ML estimates for real and hypothetical materials.

[ML-r²SCAN] Ca2Be(SeO4)F4 (I-4m2): average electron effective mass = 0.8 m₀
[ML-r2SCAN+rVV10] PrMn2Ge2(101) surface (I4/mmm): surface energy = 1.5 J/m²
[ML-r²SCAN] La2InGe3(010) surface (Pnma): surface energy = 0.8 J/m²
[ML-r2SCAN+rVV10] Ge2P2S6 (Pc), (111) surface: ionisation energy = 6.0 eV
[ML-r²SCAN] Mo86Si14 glass (remark: a learned potential made the glass): material density = 9.2 g/cm3
[ML-r2SCAN+rVV10 with HSE06 band edges] NbAs(001) (I41md)/NiCl2(0001) (R-3m) (remark: this method failed a lab check): n-type Schottky barrier height = 1.3 eV
[ML-r2SCAN+rVV10 with HSE06 band edges] 1L ZrS2 contacted by Pd(110) (remark: this method failed a lab check): n-type Schottky barrier height = 0.6 eV
[ML-r2SCAN on a learned potential's paths] OsPt (R-3m), Os vacancy migration, path: the easiest: barrier height for migration = 2.3 eV